Estimated by a model fitted to DFT

Ru on interstitial sites with charge 0 in cubic BN was studied in ML-estimated HSE06, where its migration energy equals 1.65 eV.

Within ML-estimated HSE06, the Mn_i defect and Al occupying one In site on neighbouring sites in In0.5Ga0.5As, with In and Ga in alternate (001) planes (the real alloy is mostly random) is found to have a fixed-charge binding energy for Al_In(0) + Mn_i(0) → Al_In–Mn_i(0) of 0.13 eV.